Learned estimates of DFT results for materials that may not exist (not simulated directly):

amorphous Ta71Sr23Mg6 oxide
functional: ML-r2SCAN with HSE06's shift
remark: a learned potential made the glass; this method failed a lab check
estimated Tauc band gap: 4.8 eV

HfO2–MgO glass (73 mol% HfO2, 27 mol% MgO)
functional: ML-r2SCAN with HSE06's shift
remark: a learned potential made the glass; this method failed a lab check
estimated Tauc band gap: 5.6 eV

amorphous C92Zr8 oxynitride with 22% N
functional: ML-r2SCAN with HSE06's shift
remark: a learned potential made the glass; this method failed a lab check
estimated Tauc band gap: 3.9 eV

amorphous In33Ge30Te37
functional: ML-r2SCAN with HSE06's shift
remark: a learned potential made the glass; this method failed a lab check
estimated Tauc band gap: 0.3 eV

amorphous Hf42Al32Ba26 oxide
functional: ML-r2SCAN with HSE06's shift
remark: a learned potential made the glass; this method failed a lab check
estimated Tauc band gap: 5.6 eV

ZrO2–SiO2–TiO2–Al2O3 glass (55 mol% ZrO2, 25.4 mol% SiO2, 13.8 mol% TiO2, 5.8 mol% Al2O3)
functional: ML-r2SCAN with HSE06's shift
remark: a learned potential made the glass; this method failed a lab check
estimated Tauc band gap: 4.6 eV

amorphous Sc54Nb46 oxynitride with 63% N
functional: ML-r2SCAN with HSE06's shift
remark: a learned potential made the glass; this method failed a lab check
estimated Tauc band gap: 2.9 eV

Ga16Sb19Te24Se41 glass (at.%)
functional: ML-r2SCAN with HSE06's shift
remark: a learned potential made the glass; this method failed a lab check
estimated Tauc band gap: 1.1 eV